Values estimated by a neural network for real and hypothetical materials (not simulated directly).

ML-r2SCAN meta-GGA run on N2 O1 Zr2 (010) [P1] finished: surface energy γ = 1.6 J/m²
ML-GGA-PBEsol run on H2 Mo4 N1 (101) [Pbam] finished: surface energy γ = 2.6 J/m²
ML-r2SCAN+rVV10 run on CuCd2BS4 [I-4], (112) surface finished: surface energy γ = 0.7 J/m²
ML-r2SCAN meta-GGA run on ThIr9Ga4 [I4/mcm], (101) surface finished: surface energy γ = 2.0 J/m²
ML-r2SCAN meta-GGA run on AsO2 (arsenic dioxide) [I4_1/a], (110) face finished: surface energy γ = 0.2 J/m²
ML-r2SCAN meta-GGA run on Ca2 I1 P1 (10-11) [P6_3/mmc] finished: surface energy γ = 0.6 J/m²
ML-r2SCAN meta-GGA run on ordered Zr0.25Ti0.75S2 (011) [C222] finished: surface energy γ = 0.3 J/m²
ML-r2SCAN+rVV10 run on BaSiAs2 [I-42d], (110) surface finished: surface energy γ = 0.7 J/m²
ML-r2SCAN+U+rVV10 run on majindeite (Mg2Mo3O8), (10-10) face finished: surface energy γ = 2.0 J/m²
ML-r2SCAN meta-GGA run on Ir3 Rh4 Sb1 (110) [Im-3m] finished: surface energy γ = 2.0 J/m²
ML-r2SCAN meta-GGA run on RbMg(BF4)3 [R-3], (01-12) surface finished: surface energy γ = 0.2 J/m²
ML-r2SCAN meta-GGA run on Mg3VSe4 [P-43m], (100) surface finished: surface energy γ = 0.6 J/m²
ML-r2SCAN+rVV10 run on Sr2Ca2AlInIr2 [R3m], (11-23) surface finished: surface energy γ = 0.7 J/m²
ML-r2SCAN+rVV10 run on Ba2 Cr1 O6 Pu1 (100) [Fm-3m] finished: surface energy γ = 1.3 J/m²
ML-r2SCAN+rVV10 run on Ga1 S6 Y3 (102) [P2_1/m] finished: surface energy γ = 0.7 J/m²
ML-r2SCAN meta-GGA run on Al11 Fe4 Mn9 (310) [Cmmm] finished: surface energy γ = 1.7 J/m²